A fitted model's guesses for possibly hypothetical materials (not calculations).

β-Al0.75In0.25GaO3/β-Al1.5In0.5O3 on β-Al1.25In0.25Ga0.5O3(001)
functional: an ML model of a dielectric-dependent hybrid+SOC
remark: this method failed a lab check
ΔE_c (β-Al₁.₅In₀.₅O₃ relative to β-Al₀.₇₅In₀.₂₅GaO₃): 0.35 eV

β-Al1.5Ga0.5O3/β-Al0.5In0.5GaO3 on β-Ga2O3(010)
functional: an ML model of a dielectric-dependent hybrid+SOC
remark: this method failed a lab check
ΔE_c (β-Al₀.₅In₀.₅GaO₃ relative to β-Al₁.₅Ga₀.₅O₃): -1.58 eV

K₀.₅Ag₀.₅Ta₀.₇₅Nb₀.₂₅O₃/Y₀.₅Bi₀.₅ScO₃ heterostructure grown on LaSc₀.₇₅In₀.₂₅O₃(001)
functional: an ML model of a dielectric-dependent hybrid+SOC
remark: this method failed a lab check
ΔE_c (Y₀.₅Bi₀.₅ScO₃ relative to K₀.₅Ag₀.₅Ta₀.₇₅Nb₀.₂₅O₃): 1.46 eV

BiScO₃/PbZrO₃ heterostructure grown on BaSn₀.₅Ge₀.₅O₃(001)
functional: an ML model of a dielectric-dependent hybrid+SOC
remark: this method failed a lab check
ΔE_c (PbZrO₃ relative to BiScO₃): -0.06 eV

Y0.5Bi0.5InO3/LaGaO3 on BaSn0.25Ti0.75O3(001)
functional: an ML model of a dielectric-dependent hybrid+SOC
remark: this method failed a lab check
ΔE_c (LaGaO₃ relative to Y₀.₅Bi₀.₅InO₃): 0.37 eV

Ba₀.₅Sr₀.₅TiO₃/Ba₀.₅Pb₀.₅TiO₃ heterostructure grown on KTaO₃(001)
functional: an ML model of a dielectric-dependent hybrid+SOC
remark: this method failed a lab check
ΔE_c (Ba₀.₅Pb₀.₅TiO₃ relative to Ba₀.₅Sr₀.₅TiO₃): -0.07 eV

Sr₀.₅Pb₀.₅SnO₃/Ba₀.₅Ca₀.₅Sn₀.₇₅Ti₀.₂₅O₃ heterostructure grown on LaScO₃(001)
functional: an ML model of a dielectric-dependent hybrid+SOC
remark: this method failed a lab check
ΔE_c (Ba₀.₅Ca₀.₅Sn₀.₇₅Ti₀.₂₅O₃ relative to Sr₀.₅Pb₀.₅SnO₃): 0.61 eV

SrZr0.25Sn0.75O3/K0.5Ag0.5Ta0.25Nb0.75O3 on PrScO3(001)
functional: an ML model of a dielectric-dependent hybrid+SOC
remark: this method failed a lab check
ΔE_c (K₀.₅Ag₀.₅Ta₀.₂₅Nb₀.₇₅O₃ relative to SrZr₀.₂₅Sn₀.₇₅O₃): -1.76 eV

SrSn₀.₇₅Ti₀.₂₅O₃/Sr₀.₅Pb₀.₅HfO₃ heterostructure grown on PbZrO₃(001)
functional: an ML model of a dielectric-dependent hybrid+SOC
remark: this method failed a lab check
ΔE_c (Sr₀.₅Pb₀.₅HfO₃ relative to SrSn₀.₇₅Ti₀.₂₅O₃): 0.62 eV

LaGa₀.₇₅Sc₀.₂₅O₃/Sr₀.₅Ca₀.₅Sn₀.₂₅Ti₀.₇₅O₃ heterostructure grown on LaAlO₃(001)
functional: an ML model of a dielectric-dependent hybrid+SOC
remark: this method failed a lab check
ΔE_c (Sr₀.₅Ca₀.₅Sn₀.₂₅Ti₀.₇₅O₃ relative to LaGa₀.₇₅Sc₀.₂₅O₃): -2.51 eV

Sr₀.₅Ca₀.₅SnO₃/SrHf₀.₇₅Sn₀.₂₅O₃ heterostructure grown on BaHf₀.₂₅Ti₀.₇₅O₃(001)
functional: an ML model of a dielectric-dependent hybrid+SOC
remark: this method failed a lab check
ΔE_c (SrHf₀.₇₅Sn₀.₂₅O₃ relative to Sr₀.₅Ca₀.₅SnO₃): 2.35 eV

AgTaO₃/SrSn₀.₅Ti₀.₅O₃ heterostructure grown on SrHf₀.₇₅Ti₀.₂₅O₃(001)
functional: an ML model of a dielectric-dependent hybrid+SOC
remark: this method failed a lab check
ΔE_c (SrSn₀.₅Ti₀.₅O₃ relative to AgTaO₃): 0.97 eV

SrHf₀.₂₅Ti₀.₇₅O₃/SrHfO₃ heterostructure grown on SrTiO₃(001)
functional: an ML model of a dielectric-dependent hybrid+SOC
remark: this method failed a lab check
ΔE_c (SrHfO₃ relative to SrHf₀.₂₅Ti₀.₇₅O₃): 2.17 eV

β-Al₁.₅In₀.₅O₃/β-Al₁.₅Ga₀.₅O₃ heterostructure grown on β-AlIn₀.₅Ga₀.₅O₃(010)
functional: an ML model of a dielectric-dependent hybrid+SOC
remark: this method failed a lab check
ΔE_c (β-Al₁.₅Ga₀.₅O₃ relative to β-Al₁.₅In₀.₅O₃): 0.58 eV

NaTa₀.₂₅Sb₀.₇₅O₃/Ca₀.₅Pb₀.₅SnO₃ heterostructure grown on Ba₀.₅Sr₀.₅HfO₃(001)
functional: an ML model of a dielectric-dependent hybrid+SOC
remark: this method failed a lab check
ΔE_c (Ca₀.₅Pb₀.₅SnO₃ relative to NaTa₀.₂₅Sb₀.₇₅O₃): 0.88 eV

β-Al₀.₇₅Ga₁.₂₅O₃/β-Al₁.₅In₀.₂₅Ga₀.₂₅O₃ heterostructure grown on β-Al₀.₅In₀.₂₅Ga₁.₂₅O₃(−201)
functional: an ML model of a dielectric-dependent hybrid+SOC
remark: this method failed a lab check
ΔE_c (β-Al₁.₅In₀.₂₅Ga₀.₂₅O₃ relative to β-Al₀.₇₅Ga₁.₂₅O₃): 0.45 eV